ML-r2SCAN meta-GGA gives the (0 0 1) facet of B3 Cd5 Cl1 O9 (space group #8) a surface energy per unit area of 0.60 J/m².